Formula; Space group; Case; Theory; Remark; Result
CaInGaI₈; Fm-3m, no. 225; (100) surface plane; ML-r²SCAN+rVV10; -; E_vac − E_VBM 6.53 eV
lanthanum silicon strontium oxynitride glass (La₀.₄₈Si₀.₂₇Sr₀.₂₅O₁.₃₃₆N₀.₁₁₆); -; -; ML-r2SCAN; a learned potential made the glass; formation energy E_f -3.22 eV/atom
P42/mnm MgF2(110) on Pnma MgRh4(100); -; -; ML-r²SCAN+rVV10 with HSE06 band edges; -; VBO (MgF₂ − MgRh₄) -5.68 eV
junction between In₀.₇₅Al₀.₂₅As₀.₅₆₂₅P₀.₄₃₇₅ and In₀.₈₇₅Ga₀.₁₂₅As₀.₂₅P₀.₇₅, coherently strained to (110)-oriented GaSb; -; -; ML-HSE06+SOC; this method failed a lab check; CBO (In₀.₈₇₅Ga₀.₁₂₅As₀.₂₅P₀.₇₅ − In₀.₇₅Al₀.₂₅As₀.₅₆₂₅P₀.₄₃₇₅) -0.17 eV
Ga₉Ni₅Ru₆Pt₄; Cmmm, no. 65; -; ML-r2SCAN; -; plasma frequency 3.17 eV
W₂CF₇; C2/c, no. 15; -; ML-r²SCAN+rVV10; -; conduction-band effective mass 5.0 m₀
Co₈Si; R-3, no. 148; (21-31) surface plane; ML-r2SCAN; -; surface energy σ 2.37 J/m^2
film of CoGe(001) on ThO₂(111); -; -; ML-r²SCAN+rVV10 with HSE06 band edges; this method failed a lab check; φ_Bn 2.40 eV